# Learned estimates of DFT results for real and hypothetical materials

Within ML-HSE06+SOC, the interface of Al0.1875Ga0.8125As0.25Sb0.75 with Al0.75Ga0.25As0.0625Sb0.9375, strained to GaAs0.125Sb0.875 (001) (remark: this method failed a lab check) is found to have a hole barrier from the first layer into the second of 0.2 eV.
Within ML-r²SCAN+rVV10 with HSE06 band edges, ScAl3(111) deposited on BaMoO4(101), lattice match 3 (remark: this method failed a lab check) is found to have an electron barrier of 0.6 eV.
a CrO2(100)/RuAs2(001) junction, lattice match 2 was studied in ML-r²SCAN+rVV10 (remark: this method failed a lab check), where its work of separation equals 2.0 J/m².
Within ML-r²SCAN, SrZr3In8Cu6Ag in P4mm, No. 99 is found to have a formation energy of -0.3 eV per atom.
The (20-1) surface of CuTlIn2Se3 in C2/m was studied in ML-r²SCAN+rVV10, where its ionization potential equals 4.5 eV.
Within ML-r²SCAN, Gd3Pt in Pnma is found to have a shear modulus of 20 GPa.
Within ML-r²SCAN+rVV10 with HSE06 band edges, GaSb(111)A on Ge(111) is found to have a valence offset (film less substrate) of -0.1 eV.
Within ML-r²SCAN, Zr8Al in I4/mmm, No. 139 is found to have an estimated band gap of 0.0 eV.
Sr10Ca5Al9 in Cm, No. 8 was studied in ML-r²SCAN+rVV10, where its shear modulus equals 16 GPa.
Within ML-r²SCAN, amorphous Fe0.7Ni0.17Ta0.13 (remark: a learned potential made the glass; the modulus is about 15% above a fully relaxed glass's) is found to have a Young's modulus of 149 GPa.
Within ML-r²SCAN, Ge2Ir4O3 in R-3m, No. 166 is found to have an estimated band gap of 0.0 eV.
Within ML-G0W0 with spin-orbit coupling, Sr3GeSe4 in I-43m, No. 217 is found to have an estimated band gap of 3.1 eV.
Within ML-r²SCAN+rVV10, the Ti(0001)/monolayer PtS2 contact is found to have a unrelaxed work of separation of 5.7 J/m².
the interface of BiAlO3 with SrxCa1−xZrO3 (x = 0.5), strained to NdGaO3 (001) was studied in an ML model of a dielectric-dependent hybrid+SOC (remark: this method failed a lab check), where its hole barrier from the first layer into the second equals 1.0 eV.
amorphous Sb21Ge9Se48Te22 was studied in ML-r²SCAN+D3 (remark: a learned potential made the glass), where its formation energy equals -0.1 eV/atom.
the interface of GaP1−xSbx (x = 0.375) with Si1−xSnx (x = 0.125), strained to Ge (001) was studied in ML-HSE06+SOC (remark: this method failed a lab check), where its hole barrier from the first layer into the second equals 0.1 eV.